## trigonal WAlTmO$_6$ (space group P-31c)
ML-r²SCAN results
basal-plane hole effective mass: 5 m0

## rhombohedral Sc$_3$Tl$_2$KF$_{12}$ (space group R-3m)
ML-r²SCAN results
basal-plane hole effective mass: 8 m0

## tetragonal SF$_4$ (space group I4/mmm)
ML-r2SCAN+rVV10 results
basal-plane hole effective mass: 4 m0

## tetragonal C$_{24}$F$_{20}$BSr (space group I-42m)
ML-r2SCAN+rVV10 results
basal-plane hole effective mass: 10 m0

## rhombohedral Fr$_3$B$_{12}$H$_{12}$Cl (space group R-3m)
ML-r²SCAN results
basal-plane hole effective mass: 3 m0

## BaRuTeO6 (space group P312)
ML-r²SCAN results
basal-plane hole effective mass: 2.9 m0

## FrTl(SeO4)2 (space group R-3)
ML-r²SCAN results
basal-plane hole effective mass: 6 m0

## trigonal Hf$_3$NiZnMgO$_9$ (space group P3)
ML-r2SCAN+U results
basal-plane hole effective mass: 8 m0